Surrogate-model predictions for possibly hypothetical materials (not calculations).

Calculations on the point defect V_Rh in rhodium phosphide RhP2 (P21/c, No. 14) (growth conditions giving the lowest defect formation energy) with ML-r²SCAN with HSE06 band edges (remark: further charges may be stable) yield a formation energy with Fermi level in mid gap of 4.43 eV.

With ML-r²SCAN+rVV10 with HSE06 band edges, we obtain for the point defect Ho_Sr in Sr-Mg-Bi compound SrMg2Bi2 (P-3m1, No. 164) (growth conditions giving the lowest defect formation energy) (remark: further charges may be stable) a formation energy with Fermi level in mid gap of 0.25 eV.

With ML-r²SCAN+rVV10 with HSE06 band edges, we obtain for the point defect Ta_Ge in BaAu2GeS4 (C2221, No. 20) (growth conditions giving the lowest defect formation energy) (remark: further charges may be stable) a formation energy with Fermi level in mid gap of 1.54 eV.

Calculations on the point defect Au_i in gold aluminum sulfide AuAlS2 (I-42d, No. 122) (growth conditions giving the lowest defect formation energy) with ML-r²SCAN+rVV10 with HSE06 band edges (remark: further charges may be stable) yield a formation energy with Fermi level in mid gap of 1.26 eV.